Ca2Sm4SbH9O15 (C2/c) by ML-r²SCAN (remark: without LO-TO splitting) -> highest zone-center phonon 3695 cm⁻¹